ML-r2SCAN+rVV10 gives CaInSe$_2$ [P2$_1$/c] (remark: without LO-TO splitting) a highest-frequency Γ mode without LO–TO splitting of 234 cm-1.